Machine-learning estimates, not calculations

The copper–vacancy pair moving on the yttrium sublattice in yttrium(III) oxide (Ia-3, no. 206) (bixbyite, -5 charge state) was studied in estimated r²SCAN, where its migration barrier equals 1.95 eV.